Estimates for ideal, clean interfaces

At the surrogate r2SCAN+rVV10 level, P-62m Pd2Ge(10-10) on P63/mcm Hf5Si3(10-11) shows a work per unit area to separate the interface into two free surfaces of 3.74 J/m2.
According to surrogate r2SCAN+rVV10, tetragonal Ga2AsP (100) [zincblende (110)]/C-type praseodymium(III) oxide (110) has a work per unit area to separate the interface into two free surfaces of 1.53 J/m2.
According to surrogate r2SCAN+rVV10, D0a TaNi3 (100)/rhombohedral sodium bifluoride (01-12) (remark: this method failed a lab check: work of separation) has a work per unit area to separate the interface into two free surfaces of 0.81 J/m2.
At the surrogate r2SCAN+rVV10 level, hexagonal BaAg5 (0001)/fcc aluminum (110) shows a work per unit area to separate the interface into two free surfaces of 1.84 J/m2.
At the surrogate r2SCAN+rVV10 level, Pm-3m HoMg(110) on Pm-3m Fe4N(110) shows a work per unit area to separate the interface into two free surfaces of 3.62 J/m2.
At the surrogate r2SCAN+rVV10 level, C15 HfMo2 (100)/L12 NbIr3 (100) shows a work per unit area to separate the interface into two free surfaces of 6.01 J/m2.
At the surrogate r2SCAN+rVV10 level, hexagonal Ru7B3 (0001)/cubic LaRh2 (100) shows a work per unit area to separate the interface into two free surfaces of 3.69 J/m2.
According to surrogate r2SCAN+rVV10, zinc-blende zinc telluride (110)/perovskite lanthanum lutetium oxide (001) has a work per unit area to separate the interface into two free surfaces of 1.18 J/m2.
At the surrogate r2SCAN+rVV10 level, Ccce AuSn4(010) on Pnnm RuSb2(101) (remark: this method failed a lab check: work of separation) shows a work per unit area to separate the interface into two free surfaces of 1.51 J/m2.
At the surrogate r2SCAN+rVV10 level, tetragonal hafnium dihydride (101)/orthorhombic titanium digermanide (111) shows a work per unit area to separate the interface into two free surfaces of 2.03 J/m2.
According to surrogate r2SCAN+rVV10, Fm-3m KCl(100) on I-42d CuPN2(101) has a work per unit area to separate the interface into two free surfaces of 0.91 J/m2.
At the surrogate r2SCAN+rVV10 level, orthorhombic BiTi8O7 (010)/orthorhombic antiperovskite Ba3GeO (010) (remark: this method failed a lab check: work of separation) shows a work per unit area to separate the interface into two free surfaces of 1.13 J/m2.